According to ML-HSE06 hybrid DFT, gallium-site chromium in orthorhombic NaLaGa4S8 (Fddd, orthorhombic) (remark: further charges may be stable) has a (0/-1) charge transition level above the VBM of 1.96 eV. According to ML-r2SCAN with HSE06 band edges, thallium-site tin in orthorhombic TlBa2InO5 (Ima2, orthorhombic) (remark: further charges may be stable) has a (0/-1) charge transition level above the VBM of 1.81 eV. According to ML-r2SCAN+rVV10 with HSE06 band edges, tin-site aluminum in tetragonal MgSnSb2 (I-42d, tetragonal) (remark: further charges may be stable) has a (0/-1) charge transition level above the VBM of 0.01 eV. According to ML-r2SCAN with HSE06 band edges, Sr on Al's site in Mg3Al14O24 (Cm) (remark: further charges may be stable) has a (0/-1) charge transition level above the VBM of 1.74 eV. At the ML-r2SCAN+rVV10 with HSE06 band edges level, Se vacancy in CdZn4S4Se (Imm2) (remark: further charges may be stable) shows a (0/-1) charge transition level above the VBM of 2.56 eV. At the ML-HSE06 hybrid DFT level, calcium-site lithium in monoclinic Ca3HfZr2N6 (C2/m, monoclinic) (remark: further charges may be stable) shows a (0/-1) charge transition level above the VBM of 0.00 eV. At the ML-r2SCAN with HSE06 band edges level, silicon-site antimony in monoclinic Cu2ZnSiSe2S2 (C2, monoclinic) (remark: further charges may be stable) shows a (0/-1) charge transition level above the VBM of 1.32 eV. According to ML-r2SCAN with HSE06 band edges, Al on Si's site in Zn2GeSiP4 (I-4) (remark: further charges may be stable) has a (0/-1) charge transition level above the VBM of 0.03 eV. According to ML-r2SCAN with HSE06 band edges, silicon-site aluminum in orthorhombic SiO2 (C2221, orthorhombic) (remark: further charges may be stable) has a (0/-1) charge transition level above the VBM of 2.59 eV. At the ML-HSE06 hybrid DFT level, tellurium-site nitrogen in tetragonal NaZn2AlTe4 (I-4, tetragonal) (remark: further charges may be stable) shows a (0/-1) charge transition level above the VBM of 0.19 eV. According to ML-r2SCAN with HSE06 band edges, yttrium-site europium in rhombohedral Y3ScO6 (R-3, rhombohedral) (remark: further charges may be stable) has a (0/-1) charge transition level above the VBM of 4.15 eV. According to ML-r2SCAN with HSE06 band edges, a hydrogen-site vacancy in tetragonal ZnGa2GeH4 (I-42m, tetragonal) (remark: further charges may be stable) has a (0/-1) charge transition level above the VBM of 1.28 eV. At the ML-DD-RSH-CAM level, a sulfur-site vacancy in triclinic TaNbCu3Ag3S8 (P1, triclinic) (remark: further charges may be stable) shows a (0/-1) charge transition level above the VBM of 2.65 eV. At the ML-r2SCAN+rVV10 with HSE06 band edges level, Li on Zn's site in Cd3ZnTe4 (I-42m) (remark: further charges may be stable) shows a (0/-1) charge transition level above the VBM of 0.04 eV. At the ML-HSE06 hybrid DFT level, Se vacancy in SSe (P1) (remark: further charges may be stable) shows a (0/-1) charge transition level above the VBM of 1.29 eV. According to ML-DD-RSH-CAM, Mn on Be's site in BeSnAsP (I212121) (remark: further charges may be stable) has a (0/-1) charge transition level above the VBM of 1.38 eV. At the ML-HSE06 hybrid DFT level, Cu vacancy in Cu2InAlS4 (I-4) (remark: further charges may be stable) shows a (0/-1) charge transition level above the VBM of 0.10 eV. According to ML-r2SCAN+rVV10 with HSE06 band edges, zinc-site lithium in cubic ZnS (F-43m, cubic) (remark: further charges may be stable) has a (0/-1) charge transition level above the VBM of 0.25 eV. At the ML-r2SCAN with HSE06 band edges level, gallium-site rhodium in cubic InGa3P4 (P-43m, cubic) (remark: further charges may be stable) shows a (0/-1) charge transition level above the VBM of 1.08 eV. At the ML-r2SCAN with HSE06 band edges level, a selenium-site vacancy in monoclinic Cu2Sc2Se3S (C2, monoclinic) (remark: further charges may be stable) shows a (0/-1) charge transition level above the VBM of 1.70 eV. According to ML-DD-RSH-CAM, Mg on Ga's site in AgCuInGaTe4 (I-4) (remark: further charges may be stable) has a (0/-1) charge transition level above the VBM of 0.02 eV. According to ML-r2SCAN with HSE06 band edges, zinc-site platinum in monoclinic Zn2Si2AsP3 (C2, monoclinic) (remark: further charges may be stable) has a (0/-1) charge transition level above the VBM of 1.00 eV. At the ML-HSE06 hybrid DFT level, a strontium-on-yttrium antisite defect in triclinic SrY2Si3O10 (P-1, triclinic) (remark: further charges may be stable) shows a (0/-1) charge transition level above the VBM of 0.88 eV. According to ML-HSE06 hybrid DFT, aluminum-site molybdenum in brownmillerite-type Ca2Al2O5 (remark: further charges may be stable) has a (0/-1) charge transition level above the VBM of 4.65 eV.